Machine-learning estimates, not calculations

compound; method; remark; result
Fm-3m Cu(111) on R-3 ZnSnF6(01-12); estimated r2SCAN+rVV10; this method failed a lab check: work of separation; work of separation per unit area 0.4 J m⁻²
hexagonal YGa2(0001)/W(110) (Im-3m) interface; estimated r2SCAN+rVV10; -; work of separation per unit area 3.6 J m⁻²
P6/mmm NbB2(10-11) on Pm-3n Nb3Sn(110); estimated r2SCAN+rVV10; -; work of separation per unit area 4.4 J m⁻²
tetragonal TaRu(101)/cubic Li2AgSb(100) interface; estimated r2SCAN+rVV10; this method failed a lab check: work of separation; work of separation per unit area 2.1 J m⁻²
tetragonal Pt2Si(100)/cubic NaCl(100) interface; estimated r2SCAN+rVV10; this method failed a lab check: work of separation; work of separation per unit area 0.4 J m⁻²
hexagonal TaB2(10-11)/hexagonal Ni3N(0001) interface; estimated r2SCAN+rVV10; -; work of separation per unit area 4.2 J m⁻²
cubic AlAs(100)/tetragonal Ca2ZnN2(001) interface; estimated r2SCAN+rVV10; -; work of separation per unit area 1.5 J m⁻²
orthorhombic V3B4(001)/orthorhombic OsP2(101) interface; estimated r2SCAN+rVV10; this method failed a lab check: work of separation; work of separation per unit area 4.4 J m⁻²
TiN(001)/TiAl-ended antiperovskite-structured Ti3AlC(111) interface; estimated r2SCAN+rVV10; this method has passed no lab check, and failed one on pairs that react; interface separation energy 2.7 J m⁻²
tetragonal PdHg(110)/orthorhombic Ca2SnO4(010) interface; estimated r2SCAN+rVV10; this method failed a lab check: work of separation; work of separation per unit area 1 J m⁻²
cubic LaTe(100)/cubic ScSb(100) interface; estimated r2SCAN+rVV10; -; work of separation per unit area 0.9 J m⁻²
cubic SrO(100)/tetragonal RbAlF4(111) interface; estimated r2SCAN+rVV10; -; work of separation per unit area 0.6 J m⁻²
trigonal Ta2N(0001)/orthorhombic ZrGe2(010) interface; estimated r2SCAN+rVV10; -; work of separation per unit area 4.8 J m⁻²
TiAl(101)/ilmenite-structured ZnTiO3(0001) interface; estimated r2SCAN+rVV10; this method failed a lab check: a work of adhesion's change between two substrates; interface separation energy 1.8 J m⁻²
cubic Co(111)/cubic V3Sb(100) interface; estimated r2SCAN+rVV10; -; work of separation per unit area 4 J m⁻²
hexagonal Co(10-11)/hexagonal La(0001) interface; estimated r2SCAN+rVV10; -; work of separation per unit area 3.3 J m⁻²